Estimates from a network trained on simulations for possibly hypothetical materials (not calculations).

At the ML model of a dielectric-dependent hybrid + spin-orbit coupling level, SrSnO3/LaScxIn1−xO3 (x = 0.75), pseudomorphic on KTaO3(001) (remark: this method failed a lab check) shows a conduction band offset of LaSc0.75In0.25O3 with respect to SrSnO3 of 2.70 eV.
At the ML-r²SCAN with HSE06 band edges level, an O dopant on a P site (O_P) in K2Ge3P3 (No. 12) (defect formation energy minimized over growth conditions) (remark: further charges may be stable) shows a formation energy with the Fermi level at midgap of 1.93 eV.
According to ML-r2SCAN, amorphous SiO2/HfO2 with a mixed-oxide dipole layer (75% Pr, 25% Mg) (remark: a learned potential made the glass; this method failed a lab check; the HfO2 is largely crystalline) has a threshold-voltage change (ΔV_TH) of -0.567 V.
At the ML-r²SCAN+rVV10 with HSE06 band edges level, NiAl(110) bonded to YF3(010) (β-YF3 type) shows an electron Schottky barrier of 3.55 eV.